Every entry in this file is a machine-learned estimate of what the listed functional would return, not a calculated or measured result. Some random noise has been added.

Q: What is the surrogate HSE06 complex binding energy for neutral defects (positive means attraction) for Nb in an interstitial position complexed with W on the Zn site in zinc-blende ZnS? A: 2.8 eV.
We consider a hafnium dopant on an indium site next to a nitrogen dopant on a phosphorus site (HfIn–NP) in zinc blende indium monophosphide (F-43m, No. 216), for which the surrogate HSE06 binding energy (positive if they attract) (between neutral defects) is about 1.3 eV.
The surrogate HSE06 prediction for the binding energy (neutral defects, energy cost of separating the pair) of Li_i–Fe_Al in 2H-aluminum nitride is 1.0 eV.
Next is the bromine–lithium complex (Br_N–Li_i) in aluminium nitride (AlN), where surrogate HSE06 puts the Eb (neutral pair from neutral constituents, positive means attraction) at about 0.35 eV.
In this work, the pairing energy (isolated defects minus complex) for neutral pair from neutral constituents for silicon replacing oxygen adjacent to zinc replacing germanium in α-quartz germanium(IV) oxide at the surrogate HSE06 level is 6.55 eV.
Surrogate HSE06 puts the complex binding energy (neutral defects, positive = bound) for Be on In's site next to S on As's site in CuAu-I ordered InGaAs2 (P-4m2, an ordered alloy) at 0.86 eV.
We consider the H–Nb complex (H_N–Nb_Al) in wurtzite aluminum nitride, for which the surrogate HSE06 pair binding energy (isolated defects minus complex) for neutral defects is 2.73 eV.
For N on O's site next to interstitial Sc in theta-Al2O3 (C2/m), we find the surrogate HSE06 association energy (neutral defects, energy released on pairing) to be 5.0 eV.
For reference, the surrogate HSE06 E_bind for neutral pair from neutral constituents (positive means attraction) for substitutional antimony on the oxygen site adjacent to tantalum at an interstitial site (Sb_O–Taᵢ) in A-lanthanum sesquioxide is about 3.9 eV.
Modelling the O–vacancy complex (Oᵢ–v_{As}) in CuAu-I ordered InGaAs₂ (P4̄m2, ordered alloy structure) with surrogate HSE06, one finds that the E_bind (neutral pair from neutral constituents, > 0 is attractive) is about 2.3 eV.
In the case of a complex of a C substitutional on As and a Br substitutional on As in B3 AlAs, the association energy (neutral pair from neutral constituents, > 0 is attractive) from surrogate HSE06 is about 1.9 eV.
[surrogate HSE06] The complex binding energy (neutral pair from neutral constituents, positive = bound) for the complex formed by Ni at an interstitial site and Ru at the Hf position in m-HfO2 is 4.78 eV.
Checked the surrogate HSE06 complex binding energy (neutral pair from neutral constituents, positive = bound) for a vanadium interstitial defect next to Cu at the Ga position in beta-Ga2O3 and got 5.3 eV.
Density functional theory with surrogate HSE06 puts the binding energy (positive if they attract) (between neutral defects) for Ag on Hf's site next to N on O's site in HfO2 (Pca21) at about 1.0 eV.
The value we adopt for the surrogate HSE06 E_bind (neutral defects, isolated defects minus complex) of the complex formed by a vacant Hf site and Sc at the Si position in zircon-type hafnium silicate is 1.6 eV.
For the E_b (neutral pair from neutral constituents, positive means attraction) for the silicon vacancy neighboring iron at the silicon position in O₄SiZr (I4₁/amd, no. 141), the surrogate HSE06 value is about 1.8 eV.
